Machine-learning estimates, not calculations

| crystal | space group | system | functional | remark | result |
|---|---|---|---|---|---|
| ordered Hf<sub>0.5</sub>Zr<sub>0.5</sub>O<sub>2</sub> | No. 7 | F at the O position complexed with Te at the O position, ordered alloy | estimated HSE06 | - | complex binding energy (neutral defects, isolated defects minus complex) 0.55 eV |
| m-zirconium(IV) oxide | - | Ta at the Zr position complexed with a Na interstitial | surrogate HSE06 | - | complex binding energy (Ta<sub>Zr</sub> (q = 0) + Na<sub>i</sub> (q = -1) → (Ta<sub>Zr</sub>–Na<sub>i</sub>) (q = -1), isolated defects minus complex) 0.32 eV |
| beta-gallium sesquioxide | No. 12 | F at the O position complexed with a Be interstitial | estimated HSE06 | shallow levels aren't counted | E<sub>c</sub> − ε(3+/+) 0.62 eV |
| sphalerite zinc monoselenide | - | B at the Zn position complexed with a Zn vacancy | ML-estimated HSE06 | shallow levels aren't counted | E<sub>c</sub> − ε(0/-) 2.02 eV |
| zincite (zinc monoxide) | - | La at the Zn position complexed with Ta at the Zn position | ML-HSE06 | shallow levels aren't counted | ε(4+/3+) − E<sub>v</sub> 1.37 eV |
| diamond-cubic Ge | Fd-3m | S on Ge's site next to interstitial O | surrogate HSE06 | - | complex binding energy (Fermi energy at the conduction band edge, isolated defects minus complex) 0.62 eV |
| zinc-blende indium monophosphide | No. 216 | Ga at the P position complexed with Y at the In position | surrogate HSE06 | shallow levels aren't counted | ε(2+/+) − E<sub>v</sub> 0.07 eV |
| indium gallium zinc oxide (InGaZnO<sub>4</sub>) | No. 10 | Al at the Zn position complexed with As at the O position, ordered alloy | ML-predicted HSE06 | - | complex binding energy (neutral defects, isolated defects minus complex) 1.39 eV |
| bixbyite diindium trioxide | - | indium divacancy | ML-estimated HSE06 | shallow levels aren't counted | E<sub>c</sub> − ε(-/3-) 0.31 eV |
| tetragonal rutile tin(IV) oxide | - | As at the Sn position complexed with a N interstitial | surrogate HSE06 | - | complex binding energy (As<sub>Sn</sub> (q = +1) + N<sub>i</sub> (q = -1) → (As<sub>Sn</sub>–N<sub>i</sub>) (q = 0), isolated defects minus complex) 1.12 eV |
| α-tin(II) oxide | - | N at the O position complexed with Te at the O position | ML-estimated HSE06 | shallow levels aren't counted | ε(0/-) − E<sub>v</sub> 0.28 eV |
| quartz (silicon(IV) oxide) | No. 154 | P at the Si position complexed with Sc at the Si position | ML-HSE06 | - | complex binding energy (P<sub>Si</sub> (q = +1) + Sc<sub>Si</sub> (q = -1) → (P<sub>Si</sub>–Sc<sub>Si</sub>) (q = 0), isolated defects minus complex) 1.51 eV |